Output of a DFT surrogate for known or invented materials:

Ba$_2$ZnTeO$_6$ (R-3m), (10-14) slab, from the bulk band edges by ML-r²SCAN -> ionization energy 5.01 eV
W3Co3N (Fd-3m) by ML-r²SCAN -> bulk modulus 295 GPa
Sc2CuAu3 (P4mm) by ML-r²SCAN -> predicted band-gap energy 0.00 eV
amorphous potassium yttrium oxide (K$_{0.86}$Y$_{0.14}$O$_{0.64}$) by ML-r²SCAN with HSE06's shift (remark: a learned potential made the glass; this method failed a lab check) -> predicted Tauc gap 3.00 eV